ML-r2SCAN predicts that Fe2GaPd [P4/mmm] has an interband ε2 (5 eV) of 7.56. ML-r2SCAN gives Ge4HfMnNi [Cmmm] a Young's modulus of 169 GPa. ML-r²SCAN + SOC gives C12H6N2O2Cr2 [P21/c] a conduction spin splitting of 0.0 meV. ML-r2SCAN gives Ca16Pd8Sn15Zn5 [P-3m1] a lowest plasmon of 12.3 eV.